ML estimates for known or invented materials (not calculations):

At the ML-DFT-r2SCAN level, KBi4F13 (I-4, no. 82) shows a me* of 4 m0.